Predictions of a model fitted to DFT for known or invented materials (not first-principles results)

ML-r²SCAN+U and HSE06 predicts that barium lutetium cobalt oxide (BaLuCo$_{4}$O$_{7}$) (space group Pna2$_{1}$, #33) has an electronic permittivity of 4.45. ML-r2SCAN gives Ba4Sb4S11 (space group Pnnm) an electronic permittivity by r2SCAN of 6.87. ML-r2SCAN gives scandium gallium technetium oxide (Sc$_{11}$Ga$_{20}$TcO$_{48}$) (space group F222, #22) an electronic permittivity of 4.30. ML-HSE06 gives BaSn6PdSe8 (space group Pm) an electronic permittivity of 12.7.